hexagonal ScTaB4 (P6/mmm, No. 191) was studied in ML-DFT-r2SCAN, where its visible light transmission (VLT) through a 10 nm film equals 21.8 %.
rhombohedral In2YMg3F12 (R-3m, No. 166) was studied in ML-DFT-r2SCAN, where its visible light transmission (VLT) through a 10 nm film equals 97 %.
monoclinic Zn2FePd6C3N3 (P2/m, No. 10) was studied in ML-DFT-r2SCAN, where its visible light transmission (VLT) through a 10 nm film equals 32.1 %.
orthorhombic YZrV2 (Pmmm, No. 47) was studied in ML-DFT-r2SCAN, where its visible light transmission (VLT) through a 10 nm film equals 22.2 %.
Within ML-DFT-r2SCAN, orthorhombic ScZn2Tl (Cmcm, No. 63) is found to have a visible light transmission (VLT) through a 10 nm film of 19.8 %.
orthorhombic Mg8Zr3Ti4Rh9 (Pmmm, No. 47) was studied in ML-DFT-r2SCAN, where its visible light transmission (VLT) through a 10 nm film equals 23.8 %.
hexagonal Lu3Mg4 (P63/m, No. 176) was studied in ML-DFT-r2SCAN, where its visible light transmission (VLT) through a 10 nm film equals 28.7 %.
Within ML-DFT-r2SCAN, orthorhombic Ca3Mg8Al4In3 (Pbam, No. 55) is found to have a visible light transmission (VLT) through a 10 nm film of 17.4 %.
Within ML-DFT-r2SCAN, tetragonal YIrGe3 (I4mm, No. 107) is found to have a visible light transmission (VLT) through a 10 nm film of 18.1 %.
ScY15Sn4 (P4/mmm) was studied in ML-DFT-r2SCAN, where its visible light transmission (VLT) through a 10 nm film equals 34.5 %.
Within ML-DFT-r2SCAN, orthorhombic MnAu2Si (Cmcm, No. 63) is found to have a visible light transmission (VLT) through a 10 nm film of 21.1 %.
Within ML-DFT-r2SCAN, trigonal C2Pd9Al3 (P-3m1, No. 164) is found to have a visible light transmission (VLT) through a 10 nm film of 23.9 %.
Within ML-DFT-r2SCAN, monoclinic ScZn11W (C2/m, No. 12) is found to have a visible light transmission (VLT) through a 10 nm film of 17.0 %.
tetragonal Ca2MgCu4 (I4/mcm, No. 140) was studied in ML-DFT-r2SCAN, where its visible light transmission (VLT) through a 10 nm film equals 41.2 %.
hexagonal Ga6IrTe2 (P-62m, No. 189) was studied in ML-DFT-r2SCAN, where its visible light transmission (VLT) through a 10 nm film equals 15.4 %.
Within ML-DFT-r2SCAN, tetragonal Hf5Ru4Mg (P4/mmm, No. 123) is found to have a visible light transmission (VLT) through a 10 nm film of 21.1 %.